Surrogate-model predictions

formula; system; theory; binding energy with pair and constituents neutral [eV]
ferroelectric orthorhombic HfO2; nearest-neighbor pair of substitutional F on the O sublattice and Cd in place of one Hf atom; surrogate HSE06; 5.24